ML-r²SCAN+rVV10 with HSE06 band edges predicts that Co vacancy in Mg2CoCr3S8 in R-3m (remark: further charges may be stable) has a (0/−1) acceptor level above the valence band of 0.99 eV.

ML-DFT-HSE06 gives a S-on-Sb antisite in SbTeS<sub>2</sub> in P1 (remark: further charges may be stable) a (0/−1) acceptor level above the valence band of 0.40 eV.

ML-r²SCAN with HSE06 band edges gives a Ti-for-Al substitution in MgAl<sub>2</sub>SiN<sub>4</sub> in I-42m (remark: further charges may be stable) a (0/−1) acceptor level above the valence band of 4.63 eV.

ML-r²SCAN+rVV10 with HSE06 band edges predicts that Cl on S's site in GaS in P63/mmc (remark: further charges may be stable) has a (0/−1) acceptor level above the valence band of 1.76 eV.